{"formula": "amorphous SiO2/HfO2 with an oxide layer of 75% C and 25% Dy", "xc": "ML-r2SCAN", "remark": "a learned potential made the glass; this method failed a lab check; the HfO2 is largely crystalline", "threshold-voltage change (ΔVTH) [V]": -0.499}
{"formula": "amorphous SiO2/HfO2 with an oxide layer of 50% Eu and 50% Nd", "xc": "ML-r2SCAN", "remark": "a learned potential made the glass; this method failed a lab check; the HfO2 is largely crystalline", "threshold-voltage change (ΔVTH) [V]": -0.509}
{"formula": "amorphous SiO2/HfO2 stack with an oxide layer whose cations are 75% cesium and 25% tantalum", "xc": "ML-r2SCAN", "remark": "a learned potential made the glass; this method failed a lab check; the HfO2 is largely crystalline", "threshold-voltage change (ΔVTH) [V]": -1.679}
{"formula": "amorphous SiO2/HfO2 stack with an oxide layer whose cations are 50% cerium and 50% lithium", "xc": "ML-r2SCAN", "remark": "a learned potential made the glass; this method failed a lab check; the HfO2 is largely crystalline", "threshold-voltage change (ΔVTH) [V]": -0.726}
{"formula": "amorphous SiO2/HfO2 stack with an oxide layer whose cations are 75% strontium and 25% titanium", "xc": "ML-r2SCAN", "remark": "a learned potential made the glass; this method failed a lab check; the HfO2 is largely crystalline", "threshold-voltage change (ΔVTH) [V]": -0.921}
{"formula": "amorphous SiO2/HfO2 stack with an oxide layer whose cations are 50% aluminum and 50% gallium", "xc": "ML-r2SCAN", "remark": "a learned potential made the glass; this method failed a lab check; the HfO2 is largely crystalline", "threshold-voltage change (ΔVTH) [V]": 0.166}
{"formula": "stack with U oxide between amorphous SiO2 and amorphous HfO2", "xc": "ML-r2SCAN", "remark": "a learned potential made the glass; this method failed a lab check; the HfO2 is largely crystalline", "threshold-voltage change (ΔVTH) [V]": -0.257}
{"formula": "amorphous SiO2/HfO2 with an oxide layer of 75% Mo and 25% Bi", "xc": "ML-r2SCAN", "remark": "a learned potential made the glass; this method failed a lab check; the HfO2 is largely crystalline", "threshold-voltage change (ΔVTH) [V]": -0.406}